Estimates from a network trained on simulations for real and hypothetical materials

With ML-r2SCAN, we obtain for Hf3Sb on amorphous HfO2 with 2 O/nm² between them (remark: a learned potential made the glass) a work of separation with slabs frozen at the interface geometry of 3.3 J m⁻².
With ML-r2SCAN, we obtain for the interface between Si$_{3}$Cr and Al$_{2}$O$_{3}$ (remark: a learned potential made the glass) a work of separation with slabs frozen at the interface geometry of 1.3 J m⁻².